Learned estimates of DFT results for known or invented materials (not simulated directly):

[ML-r²SCAN] GaSb(001) contacted by Mg: interfacial energy = 0.04 J/m²
[an ML model of a learned potential] a-Ga–Sb–Te–Se (6 at.% Ga, 3 at.% Sb, 9 at.% Te and 82 at.% Se): volumetric mass density = 4.45 g/cm^3
[ML-r²SCAN+rVV10] tetragonal In₂SeS₄ (I4/m), In_Se–Se_In double antisite, charge: 0: E_f (close antisite pair) = 2.07 eV
[ML-r²SCAN+rVV10] amorphous Zr42La29Hf21Ti8 oxide (remark: a learned potential made the glass): volumetric mass density = 6.42 g/cm^3
[ML-G0W0 with spin-orbit coupling] rhombohedral MgBeTeSe (R3m): predicted VBM–CBM gap = 3.47 eV
[ML-DD-RSH-CAM] rhombohedral Bi₂Te₃ (R-3m), Pb-for-Bi substitution (PbBi) (remark: further charges may be stable): acceptor ionization energy (0/−1) = 0.00 eV
[an ML model of a dielectric-dependent hybrid+SOC] PbSnO3/BaTiO3 on PbHfO3(001) (remark: this method failed a lab check): valence band offset ΔEv (positive if lower in BaTiO₃) = 0.20 eV
[ML-r²SCAN with HSE06's shift] amorphous titanium tin niobium oxide (Sn/(Ti+Sn+Nb) = 0.4, Nb/(Ti+Sn+Nb) = 0.07) (remark: a learned potential made the glass; this method failed a lab check): predicted Tauc gap energy ET = 3.85 eV
[ML-r²SCAN+U+rVV10 on a learned potential's paths] monoclinic CoFeBr₆ (C2/m), migration of the Br vacancy, ion charge: -1, path: the easiest: migration energy ΔEm = 0.82 eV
[ML-r²SCAN+U] orthorhombic BaLa₂CoO₅ (Immm): effective mass of electrons = 0.89 m₀
[an ML model of a dielectric-dependent hybrid+SOC] KTa0.5Nb0.5O3/PbTiO3 on K0.5Ag0.5NbO3(001) (remark: this method failed a lab check): conduction band offset ΔEc (positive if lower in KTa₀.₅Nb₀.₅O₃) = 0.22 eV
[an ML model of the study of a defect (r²SCAN, against HSE06's band edges)] Ba2SrBeO4 (P21/c), Ga on Be's site (remark: further charges may be stable): E_form (mid-gap Fermi level, growth conditions favoring the defect) = -0.27 eV